Estimated by a model fitted to DFT

[ML-estimated r2SCAN+rVV10] BiSe2(10-1) on a RbTmS2(0001) substrate: work of separation = 0.61 J/m²